Compound; Space group; Theory; Estimated band-gap energy [eV]
tetragonal As2HgZn; No. 139; ML-r2SCAN+rVV10; 0.00